Within ML-r²SCAN+rVV10, the (110) surface of SrS (P42nm) is found to have a valence band maximum below the vacuum level of 4.62 eV.

Within ML-r²SCAN, from the Fermi surface, Ti7WN8 (R-3m) is found to have a mean plasma frequency of 6.15 eV.